Estimates, from a fitted model

# ML-estimated band gap energy [eV]
AgSbP2Se6: 1.7
MgCd$_2$Sb$_2$: 0.35
MnH2Br2N (Pnma): 3.3
Rb$_5$GaS$_4$: 3.2
B4CuLu2Se10: 1.7
K$_2$BaAgSbO$_5$: 2.8
Lu$_{0.2}$Yb$_{0.8}$VO$_4$: 3.7
Cs$_2$SnWO$_5$: 3.6
Ba$_3$Bi$_2$WO$_9$: 2.6
IMnO: 2.5
Mn1.8Sc0.2B2O5: 4.4
Sr$_4$Ca$_{0.4}$Zn$_{0.6}$Se$_5$: 3.1
Ga2O: 1.4
Sm$_2$Ge$_2$O$_7$: 5.0
tetragonal Na$_2$CdSnSe$_4$ (I$\bar{4}$, no. 82): 2.0
Hf$_{0.52}$Ti$_{0.48}$Se$_2$: 0.32
FeGa2.76Al0.24: 0.40
Cs2Hf0.99Re0.01Cl6: 4.3
La$_{0.02}$Ru$_{0.98}$PS: 1.1
RbEuS$_2$O$_8$: 2.9
Rb2Co2Bi4P: 0.18
Lu$_2$ZnS$_4$: 2.7
SbSiRu: 0.66
monoclinic Te$_3$Ho$_4$O$_4$ (C2/m, no. 12): 1.4